Surrogate-model predictions

- zincite (ZnO), C_i–C_O center: estimated HSE pair binding energy (energy released on pairing) for (C_O–C_i)^{1+} from C_O^{0} + C_i^{1+} 2.52 eV
- theta-Al2O3, Sr_Al–B_Al center: surrogate HSE pair binding energy (energy released on pairing) for (B_Al–Sr_Al)^{1+} from B_Al^{0} + Sr_Al^{1+} 1.18 eV
- B1 MgO, Hf_Mg–Al_Mg center: estimated HSE pair binding energy (energy released on pairing) for (Al_Mg–Hf_Mg)^{3+} from Al_Mg^{1+} + Hf_Mg^{2+} -0.7 eV
- 4H-SiC (P63mc), Al on Si's site next to interstitial F: surrogate HSE pair binding energy (energy released on pairing) for (Al_Si–F_i)^{0} from Al_Si^{1-} + F_i^{1+} 1.04 eV
- zinc blende GaP, Si_Ga–Al_Ga center: estimated HSE pair binding energy (energy released on pairing) for (Al_Ga–Si_Ga)^{1+} from Al_Ga^{0} + Si_Ga^{1+} 0 eV
- zinc-blende SiGe (F-43m), Cr on Ge's site next to Mn on Si's site, an ordered alloy: ML-estimated HSE pair binding energy (energy released on pairing) for (Cr_Ge–Mn_Si)^{1+} from Cr_Ge^{0} + Mn_Si^{1+} 0.73 eV
- wurtzite AlN (P63mc), Mg on Al's site next to interstitial Fe: ML-estimated HSE pair binding energy (energy released on pairing) for (Mg_Al–Fe_i)^{0} from Mg_Al^{1-} + Fe_i^{1+} 0.89 eV
- bixbyite In2O3, Zn_In–Ca_In center: estimated HSE pair binding energy (energy released on pairing) for (Ca_In–Zn_In)^{1+} from Ca_In^{0} + Zn_In^{1+} 1.09 eV
- hexagonal GaN, F_i–Be_i center: surrogate HSE pair binding energy (energy released on pairing) for Fermi energy at the valence band edge 0.16 eV
- ZnGaInO4 (P2/m, monoclinic), As_O–Al_Zn center, an ordered alloy: surrogate HSE pair binding energy (energy released on pairing) for (Al_Zn–As_O)^{1+} from Al_Zn^{1+} + As_O^{0} 0.06 eV
- baddeleyite (ZrO2), S_O–Hf_Zr center: ML-predicted HSE pair binding energy (energy released on pairing) for Fermi energy at mid-gap -0.03 eV
- ZrHfO4 (Pc, monoclinic), C_O–Ba_Zr center, an ordered alloy: ML-estimated HSE pair binding energy (energy released on pairing) for (Ba_Zr–C_O)^{2+} from Ba_Zr^{2-} + C_O^{4+} 2.47 eV
- ZrSiO4 (I4_1/amd, tetragonal), O_i–O_Si center: ML-HSE pair binding energy (energy released on pairing) for (O_Si–O_i)^{1-} from O_Si^{0} + O_i^{1-} 2.48 eV
- quartz-type GeO2, Na_i–Sc_Ge center: ML-predicted HSE pair binding energy (energy released on pairing) for (Sc_Ge–Na_i)^{0} from Sc_Ge^{1-} + Na_i^{1+} 1.08 eV
- zinc blende CdTe (F-43m, cubic), P_Te–Ag_Cd center: ML-estimated HSE pair binding energy (energy released on pairing) for (Ag_Cd–P_Te)^{2-} from Ag_Cd^{1-} + P_Te^{1-} -0.32 eV
- 2H-MoS2 (P63/mmc), vacancy of Mo next to interstitial Mn: estimated HSE pair binding energy (energy released on pairing) for (V_Mo–Mn_i)^{1+} from V_Mo^{1-} + Mn_i^{2+} 2.38 eV